At the ML-r2SCAN level, Si25.2Ga6W2.3O66.4 glass (remark: a learned potential made the glass) shows a static dielectric constant ε0 of 4.70.